Estimates, from a fitted model

Columns: ML-estimated hardness H [GPa]; ML-estimated heat of formation [eV per atom]; ML-estimated Debye θ [K]; ML-estimated coefficient of thermal conductivity [W/(m K)]; ML-estimated bulk modulus [GPa]
LiDyGe | 4.2 -0.76 339 2.75 66
MgSiN2Yb0.0196Lu0.0004O0.03 | 17 -1.42 869 18.9 182
Tl3Te3As | 0.58 -0.22 98.0 0.374 18.0
Ta0.96Hg0.04 | 2.2 -0.01 256 29.2 198
V2.98Ge1.02 | 7.9 -0.36 468 16.5 171
SbSe | 1.1 -0.23 191 1.03 39.8
Fe5Te3Rh2S5 | 2.8 -0.44 265 3.40 67
Fe2Mo3 | 11 0.02 444 13.3 251
Si0.7Pb0.3 (#227) | 4.6 0.20 279 9.9 70
Ti0.4Hf0.6C | 28 -1.03 635 33.9 239
Hf0.4Zr0.6B2 (#191) | 20 -1.10 811 112 242
Yb2CoS4 | 3.5 -1.64 260 1.96 73
CaNi6 | 4.1 -0.14 412 44.8 136
TiHf0.01Zr0.99Nb (#229) | 2.6 -0.04 207 13.3 109
TeF6 (Pnma) | 1.2 -2.07 179 1.78 8.9
ErGaSi2 | 4.1 -0.50 339 23.7 91
Ti5Cr5(SiC)2 (#36) | 12 -0.56 582 6.5 177
ZrCu2 | 4.8 -0.17 307 21.8 123
Co0.1Bi1.9Pb0.1Se3 | 1.1 -0.32 171 0.73 39.4
Ti0.9642Sb0.0507S2 | 1.6 -1.40 324 4.40 44.7
Mn7GeS12 | 3.3 -0.79 329 2.09 60
PI3O3 | 1.8 -1.10 150 1.36 12.9
Zr4InSi3 (P63/mmc) | 8 -0.89 432 20.6 122
TiFeB4 | 22 -0.68 930 32.3 246
Ta2Ir3 | 9 -0.64 310 19.2 295
Ti0.7V0.3C | 32 -0.85 904 26.9 254
Na3PdF6 | 2.3 -2.41 344 2.14 42.2
B0.9Sn0.2Sc | 11 -0.77 551 20.3 116
Gd2Sc | 0.8 -0.11 205 7.7 42.5
AuNi0.4Co0.6Sn2 (#164) | 3.2 -0.19 227 33.6 106
O5C2 | 1.9 -0.81 226 5.3 7.2
SnS0.25Se1.75 | 1.6 -0.44 187 3.03 33.8